compound & symmetry & case & functional & remark & result \\
\hline
film of SrTa$_{2}$O$_{6}$(100) on Sb$_{2}$Te$_{3}$(0001), fit 2 & - & - & ML-r²SCAN+rVV10 with HSE06 band edges & - & valence-band offset (SrTa$_{2}$O$_{6}$ minus Sb$_{2}$Te$_{3}$) -3.3 eV \\
magnesium orthostannate & C2/m, no. 12 & indium at the tin position (In$_\text{Sn}$) & an ML model of the study of a defect (r²SCAN, against HSE06's band edges) & further charges may be stable & energy of formation of the defect with the Fermi energy at the gap centre, in the growth limit that favours it 0.9 eV \\
NaCaIrH$_{6}$ & F$\bar{4}$3m, no. 216 & - & ML-DFT-r2SCAN & - & ΔH$_{f}$ -0.6 eV atom⁻¹ \\
CoCl$_{2}$·2H$_{2}$O & C2/m, no. 12 & - & ML-DFT-HSE06 & - & predicted band-gap energy 4.5 eV \\